Within ML-r²SCAN, Zr₃TaAl₂C₂ (P3m1, #156) is found to have a Drude plasma energy ħΩ_p of 3.51 eV. the trinickel silicide (103) surface (I4/mcm, #140) was studied in ML-r²SCAN, where its specific surface energy equals 2.37 J m⁻². amorphous As19Ge6S57Se18 was studied in ML-HSE (remark: a learned potential made the glass), where its estimated Eg (without band tails) equals 2.70 eV. Within ML-r²SCAN, a stack with a mixed oxide of gadolinium (50%) and scandium (50%) between amorphous SiO₂ and amorphous HfO₂ (remark: a learned potential made the glass; this method failed a lab check; the HfO2 is largely crystalline) is found to have a shift in threshold voltage of -0.297 V. Within ML-r²SCAN+rVV10, P-4m2 AlGaAs2(100) [zincblende (110)] on P4/nmm BiOI(001) (remark: this method failed a lab check) is found to have a work of separation per unit area of 0.21 J m⁻². Within ML-r²SCAN, LiNb8O14 (Pmc21) is found to have a ΔEf of -2.64 eV per atom. Within ML-r²SCAN, the (01-15) surface of ZnNa2(CO3)2 (R-3) is found to have a specific surface energy of 0.43 J m⁻². amorphous Zn₀.₄₇Sn₀.₃₁Ta₀.₂₂O₁.₆₄ was studied in ML-r²SCAN+rVV10 (remark: a learned potential made the glass), where its energy of formation equals -2.07 eV per atom. amorphous Zr46Al31Hf19Ti4 oxide was studied in ML-r²SCAN+rVV10 (remark: a learned potential made the glass), where its energy of formation equals -3.54 eV per atom. Within ML-r²SCAN, crystalline HfWC₂/a-HfO₂ (remark: a learned potential made the glass) is found to have a rigid work of separation of 2.07 J m⁻². Within ML-r²SCAN with HSE06's shift, amorphous Y₀.₃₄Al₀.₃₄Hf₀.₃₂O₁.₆₆ (remark: a learned potential made the glass; this method failed a lab check) is found to have an estimated optical band gap (Tauc) of 5.70 eV. Within ML-r²SCAN+rVV10, Au3ScO6 (R-3) is found to have an effective mass of holes of 3.05 mₑ.